Formula	Symmetry	Functional	Largest thin-film piezoelectric coefficient e$_{31}$,f [C m⁻²]
C3H3LiNiO6	P213	ML-r²SCAN+U+rVV10 and HSE06	0.131